Q: What does ML-hybrid DFT (HSE06) give for Cs2Tl8B10HfGe9O40 (space group P-4)?
A: The static permittivity is 12.

Q: What does ML-DFT (r2SCAN) give for a monoclinic Cu2 Mg1 Se1 Si1 Te3(010) slab (space group #8)?
A: The surface energy is 0.5 J/m².

Q: What does ML-DFT-PBEsol give for a trigonal La1 Mg2 P2(01-11) slab (space group #164)?
A: The work function is 2.9 eV.

Task: estimate the ML-DFT (r2SCAN) result for CaPtCuIn5 (space group P4/nmm).
Answer: bulk modulus 69 GPa

Q: What does ML-r2SCAN+rVV10 give for the (114) surface of HgZn3Te4 (space group P-4m2) (from the bulk band edges)?
A: The ionization potential is 5.2 eV.

Q: What does ML-r2SCAN+rVV10 with HSE06 band edges give for cubic MgSe<sub>2</sub>(100) covered by hexagonal MoSe<sub>2</sub>(0001)?
A: The valence offset (film less substrate) is 0.5 eV.

Task: estimate the ML model of a dielectric-dependent hybrid+SOC result for Sr0.5Ca0.5SnO3/SrSnO3 on SrTiO3(001) (remark: this method failed a lab check).
Answer: hole barrier from the first layer into the second 0.0 eV

Q: What does ML-HSE06+SOC give for the Cd<sub>0.75</sub>Hg<sub>0.25</sub>Se/In<sub>0.125</sub>Al<sub>0.875</sub>As<sub>0.1875</sub>Sb<sub>0.8125</sub> interface, (001) orientation, at the in-plane lattice constant of GaSb (remark: this method failed a lab check)?
A: The hole barrier from the first layer into the second is -0.9 eV.

Q: What does ML-DFT (r2SCAN) give for a dilute Pt solute in V (space group Im-3m)?
A: The heat of solution from its element is -2.3 eV.

Q: What does ML-DFT (r2SCAN) give for Hf7TiO16 (space group P-42m)?
A: The mean electron mass is 8 electron masses.

Q: What does ML-r2SCAN with HSE06's shift give for amorphous Bi56Pt24Hf20 oxide (remark: a learned potential made the glass; this method failed a lab check)?
A: The predicted Tauc gap is 3.3 eV.

Q: What does ML-r2SCAN with HSE06's shift give for amorphous Hf40Y27Ga23Ag10 oxide (remark: a learned potential made the glass; this method failed a lab check)?
A: The predicted Tauc gap is 4.6 eV.

Task: estimate the ML-DD-RSH-CAM result for hafnium-site vanadium in tetragonal Ba4 Hf3 O10 (space group #139) (remark: further charges may be stable).
Answer: transition level above valence band (0/-1) 3.0 eV

Q: What does ML-r2SCAN+rVV10 with HSE06 band edges give for the interface between Al<sub>3</sub>Sc(111) and Ta<sub>2</sub>O<sub>5</sub>(110)?
A: The electron barrier is 1.0 eV.

Q: What does ML-DFT (r2SCAN) give for tetragonal O4 Zn2 Zr1 (space group #88)?
A: The predicted band gap is 3.3 eV.

Q: What does ML-DFT (r2SCAN) give for a cubic Al2 Mg12 S12 Se3(100) slab (space group #215)?
A: The surface energy is 0.8 J/m².